Estimates for ideal, clean interfaces

ML-r²SCAN+rVV10 gives Fm3̄m TaC(100) grown on Pnma Pd₃B(110) a work of separation of 2.36 J/m².

ML-r²SCAN+rVV10 gives Pm3̄m HoTl(100) grown on Pmmn Cu₃Al(100) a work of separation of 2.71 J/m².

ML-r²SCAN+rVV10 gives Im3̄m Mo(100) grown on I4/m Ti₅Te₄(110) a work of separation of 2.38 J/m².

ML-r²SCAN+rVV10 gives Fm-3m TiN(100) on P-421c Pd4S(110) a work of separation of 2.37 J/m².